Machine-learning estimates, not calculations

According to surrogate r2SCAN+rVV10, I41/a CaZnF4(001) on P21/c TaON(100) has a work of separation of 2.26 J/m^2.
According to surrogate r2SCAN+rVV10, ZrGe (110) covered by Y₂C (0001) has a work of separation of 2.09 J/m^2.
At the surrogate r2SCAN+rVV10 level, CuInSe₂ (110) covered by Os (10-10) (remark: this method failed a lab check: work of separation) shows a work of separation of 2.19 J/m^2.
According to surrogate r2SCAN+rVV10, Pd (111) covered by As (0001) has a work of separation of 2.16 J/m^2.
According to surrogate r2SCAN+rVV10, P63/mmc Ho(0001) on Cmcm NbB(010) has a work of separation of 3.72 J/m^2.
At the surrogate r2SCAN+rVV10 level, P6/mmm YSi2(10-10) on P42/mnm ZnSb2O6(101) (remark: this method failed a lab check: work of separation) shows a work of separation of 1.92 J/m^2.
At the surrogate r2SCAN+rVV10 level, Fd-3m C(100) on P-43m Cu3VS4(100) shows a work of separation of 1.53 J/m^2.
According to surrogate r2SCAN+rVV10, ErMg (110) covered by fcc Co (110) has a work of separation of 3.36 J/m^2.
According to surrogate r2SCAN+rVV10, the Nb₂C (01−12)–Pb (001) interface (remark: this method has passed no lab check, and failed one on pairs that react) has a work of separation of 2.15 J/m^2.
At the surrogate r2SCAN+rVV10 level, trigonal La₂O₃ (0001) covered by Ta₂Te₃ (20-1) (remark: this method failed a lab check: work of separation) shows a work of separation of 0.43 J/m^2.
At the surrogate r2SCAN+rVV10 level, fcc Co (100) covered by LaZn (110) shows a work of separation of 3.06 J/m^2.
According to surrogate r2SCAN+rVV10, Cu₃NbS₄ (100) covered by YPt₂ (100) (remark: this method failed a lab check: work of separation) has a work of separation of 2.03 J/m^2.
At the surrogate r2SCAN+rVV10 level, PtSb (10-10) covered by NbAs₂ (20-1) shows a work of separation of 1.23 J/m^2.
At the surrogate r2SCAN+rVV10 level, Ti (10-10) covered by Pd₅B₂ (100) shows a work of separation of 4.45 J/m^2.
According to surrogate r2SCAN+rVV10, the Y₂SiO₅ (−111)–Be (0001) interface (remark: this method failed a lab check: a work of adhesion's change between two substrates) has a work of separation of 1.27 J/m^2.
According to surrogate r2SCAN+rVV10, the IrO₂ (101)–TiN (001) interface (remark: this method has passed no lab check, and failed one on pairs that react) has a work of separation of 2.82 J/m^2.
According to surrogate r2SCAN+rVV10, Fm-3m Cu(100) on P-62m Pd2Ge(11-21) has a work of separation of 2.97 J/m^2.
According to surrogate r2SCAN+rVV10, P213 RuSi(110) on F-43m InSb(110) has a work of separation of 1.89 J/m^2.
At the surrogate r2SCAN+rVV10 level, the MoN (0001)–CuZn (110) interface (remark: this method has passed no lab check, and failed one on pairs that react) shows a work of separation of 2.37 J/m^2.
At the surrogate r2SCAN+rVV10 level, hexagonal GaN (11-20) covered by Bi₂TeO₆ (010) shows a work of separation of 2.75 J/m^2.
According to surrogate r2SCAN+rVV10, KH (110) covered by W₅Si₃ (110) (remark: this method failed a lab check: work of separation) has a work of separation of 1.2 J/m^2.
According to surrogate r2SCAN+rVV10, SnS₂ (0001) covered by Ti₂GaC (10-10) (remark: this method failed a lab check: work of separation) has a work of separation of 1.38 J/m^2.
According to surrogate r2SCAN+rVV10, Ti₂AlN (0001) covered by YCu₅ (0001) has a work of separation of 4.38 J/m^2.
According to surrogate r2SCAN+rVV10, VH₂ (110) covered by TiC (100) has a work of separation of 2.55 J/m^2.
At the surrogate r2SCAN+rVV10 level, PbS (100) covered by VNi₃ (001) (remark: this method failed a lab check: work of separation) shows a work of separation of 2.33 J/m^2.
According to surrogate r2SCAN+rVV10, TiGe₂ (010) covered by YZn (100) has a work of separation of 2.68 J/m^2.
At the surrogate r2SCAN+rVV10 level, ZnSe (100) covered by Cs₂O (10-14) shows a work of separation of 1.02 J/m^2.
At the surrogate r2SCAN+rVV10 level, Fe₂B (001) covered by Ni (100) shows a work of separation of 5.25 J/m^2.
According to surrogate r2SCAN+rVV10, CuGaSe₂ (101) covered by Zr (0001) (remark: this method failed a lab check: work of separation) has a work of separation of 2.53 J/m^2.
According to surrogate r2SCAN+rVV10, Pm-3m ThTe(111) on R-3 La4Ti3O12(01-12) (remark: this method failed a lab check: work of separation) has a work of separation of 2.78 J/m^2.
According to surrogate r2SCAN+rVV10, P63/m Nb3Te4(10-10) on Fm-3m NaCl(100) (remark: this method failed a lab check: work of separation) has a work of separation of 0.42 J/m^2.
At the surrogate r2SCAN+rVV10 level, WSe₂ (0001) covered by Ge (111) shows a work of separation of 0.41 J/m^2.